Surrogate-model predictions

Q: What does estimated r²SCAN+rVV10 give for a CuAu(001) [P4/mmm]/Ir2P(100) [Fm-3m] junction?
A: The work of separation W_sep is 4.29 J/m2.

Q: What does estimated r²SCAN+rVV10 give for a Co2FeSi(111) [Fm-3m]/NaLuS2(0001) [R-3m] junction (remark: this method failed a lab check: work of separation)?
A: The work of separation W_sep is 0.75 J/m2.

Task: estimate the estimated r²SCAN+rVV10 result for a TaN(100) [Fm-3m]/Cu2SnTe3(010) [Imm2] junction.
Answer: work of separation W_sep 0.99 J/m2

Q: What does estimated r²SCAN+rVV10 give for Pm-3m TlBr(110) on F-43m GaP(110)?
A: The work of separation W_sep is 0.68 J/m2.

Q: What does estimated r²SCAN+rVV10 give for a CoPt(100) [P4/mmm]/MoO2(010) [P21/c] junction?
A: The work of separation W_sep is 1.89 J/m2.

Task: estimate the estimated r²SCAN+rVV10 result for P63/mmc Co(10-10) on P63/mmc LiNbO2(0001) (remark: this method failed a lab check: work of separation).
Answer: work of separation W_sep 1.02 J/m2

Task: estimate the estimated r²SCAN+rVV10 result for the La(001)–Nb-terminated NbB2(0001) interface (remark: this method has passed no lab check, and failed one on pairs that react).
Answer: work of separation W_sep 2.93 J/m2

Q: What does estimated r²SCAN+rVV10 give for the Pb(111)–Li2O(110) interface (remark: this method failed a lab check: a work of adhesion's change between two substrates)?
A: The work of separation W_sep is 0.51 J/m2.

Task: estimate the estimated r²SCAN+rVV10 result for an YZn(110) [Pm-3m]/YB2(10-11) [P6/mmm] junction.
Answer: work of separation W_sep 2.21 J/m2

Q: What does estimated r²SCAN+rVV10 give for a RbTbSe2(10-11) [R-3m]/K2PdCl4(111) [P4/mmm] junction?
A: The work of separation W_sep is 0.6 J/m2.

Q: What does estimated r²SCAN+rVV10 give for a LaInO3(110) [Pnma]/Ge(110) [Fd-3m] junction?
A: The work of separation W_sep is 1.49 J/m2.

Task: estimate the estimated r²SCAN+rVV10 result for Fm-3m Ni(111) on P-4m2 InGaAs2(100) [zincblende (110)] (remark: this method failed a lab check: work of separation).
Answer: work of separation W_sep 2.2 J/m2